Calculated results with some random noise added

Crystal  Space group  System  Method  Remark  Result
GaP  F-43m  Ge in interstitial configuration, q = +2, zinc-blende  approximate r2SCAN  -  migration barrier (in all three dimensions) 1.06 eV
ZB InP  -  complex of Zn at an In site and a vacancy on the In site  approximate HSE06  Zn_In–v_In(0) can rearrange into a lower defect; the host may rearrange around Zn_In–v_In(0); Zn_In–v_In can rearrange into a lower defect; v_In(0) can rearrange into a lower defect; the host may rearrange around v_In(0); v_In can rearrange into a lower defect  binding energy at E_F = the valence band's top 2.45 eV
fluorite CaF2  -  first-neighbour pair formed by O substituting for F and one Y atom in place of a host Ca atom  approximate HSE06  -  binding energy with the Fermi level at mid-gap 0.84 eV
rutile GeO2  -  complex of substitutional F on the O site and one F atom in place of a host O atom at nearest-neighbour separation  approximate HSE06  -  binding energy (positive if they attract) (Fermi level at the conduction band's bottom) -0.07 eV
wurtzite GaN  P63mc  1NN complex of an empty Ga lattice site with substitutional Sc on the Ga site  approximate HSE06  Sc_Ga–v_Ga can rearrange into a lower defect  location of ε(+1/0) above the valence band edge 0.29 eV
β-Ga2O3  -  Ca_Ga-V_Ga complex  approximate HSE06  Ca_Ga–v_Ga can rearrange into a lower defect; the host may rearrange around v_Ga(-2); v_Ga can rearrange into a lower defect  equilibrium binding energy at mid-gap 0.33 eV
quartz (SiO2)  P3221  nearest-neighbour pair of one Ga atom in place of a host Si atom and the P-on-Si substitution  approximate HSE06  -  charge-neutral pair binding energy 6.36 eV
c-Si  -  1NN complex of a single C atom replacing Si with one N atom in an interstitial position  approximate HSE06  -  ε(+1/0) referenced to the valence band edge -0.08 eV
m-HfO2  -  La_Hf-Zr_Hf complex  approximate HSE06  -  ε(+1/0) − E_V 0.41 eV
α-Al2O3  R-3c  C substituting for Al next to the Ga_Al substitutional defect  approximate HSE06  C_Al–Ga_Al(-1) has rearranged away from the named sites; C_Al–Ga_Al(-4) has rearranged away from the named sites; the host may rearrange around C_Al–Ga_Al(-4); C_Al–Ga_Al(-4) may not be converged  thermodynamic -1/-4 level above the valence band 6.07 eV
zinc-blende AlAs  -  O_As-V_As complex  approximate HSE06  the host may rearrange around O_As–v_As(0); the host may rearrange around O_As–v_As(-1); O_As–v_As can rearrange into a lower defect  ε(0/-1) measured down from the conduction band edge 1.05 eV
germanium  -  As_Ge substitution next to carbon substituting for germanium  approximate HSE06  -  ε(0/-1) referenced to the valence band edge 0.21 eV
hafnon, HfSiO4  -  Be(i) carrying total charge +2  approximate r2SCAN  -  migration barrier (along [0 0 1]) 0.14 eV
rhombohedral LaAlO3  R-3c  vacant O site immediately neighbouring a single O vacancy  approximate HSE06  -  ε(+4/+2) measured down from the conduction band edge 2.33 eV
HfZrO4  Pc  Ta on Hf's site, an ordered alloy  approximate HSE06  -  transition level above valence band (+1/0) 5.25 eV
InGaZnO4  P2/m  1NN complex of N occupying one O site with Sn at a site normally held by In, an ordered alloy  approximate HSE06  -  stabilization energy of the pair in N_O(-1) + Sn_In(+1) → N_O–Sn_In(0) 0.43 eV